Formula  Functional  Remark  Schottky barrier to the conduction band [eV]
TiN/Si(110) interface  ML-r2SCAN with HSE06 band edges  this method failed a lab check  0.47
TaB2 on CdTe(001)  ML-r2SCAN with HSE06 band edges  this method failed a lab check  0.30
Ag₃Sb/Ge(111) interface  ML-r2SCAN with HSE06 band edges  this method failed a lab check  0.64
Ta3B4 on Ge(001)  ML-r2SCAN with HSE06 band edges  this method failed a lab check  0.63
La₂Sn₅/Si(110) interface, with Te segregation  ML-r2SCAN with HSE06 band edges  this method failed a lab check  0.52
HfMo₂/c-BN(110) interface  ML-r2SCAN with HSE06 band edges  this method failed a lab check  3.21
TaNi3 on Si(001)  ML-r2SCAN with HSE06 band edges  this method failed a lab check  0.52
V₃Pt/Ge(111) interface  ML-r2SCAN with HSE06 band edges  this method failed a lab check  0.57
NbPtSi on 6H-SiC(0001)  ML-r2SCAN with HSE06 band edges  this method failed a lab check  1.31
MoP/Cd₂SeTe(001) interface  ML-r2SCAN with HSE06 band edges  this method failed a lab check  0.13
Pt₂Si/ZnS(001) interface  ML-r2SCAN with HSE06 band edges  this method failed a lab check  1.63
ZrIr₂/SiGe(110) interface  ML-r2SCAN with HSE06 band edges  this method failed a lab check  0.61
MoN/Si(111) interface  ML-r2SCAN with HSE06 band edges  this method failed a lab check  0.43
Ti₃SiC₂/AlGaN₂(101̄0) interface  ML-r2SCAN with HSE06 band edges  this method failed a lab check  1.57
Eu/c-BN(110) interface  ML-r2SCAN with HSE06 band edges  this method failed a lab check  2.04
YIr₂/c-BN(110) interface  ML-r2SCAN with HSE06 band edges  this method failed a lab check  2.45